Within ML-r²SCAN+rVV10, a NdSb(100) [Fm-3m]/GaAs(110) [F-43m] stack is found to have a shortest distance across of 2.72 Å.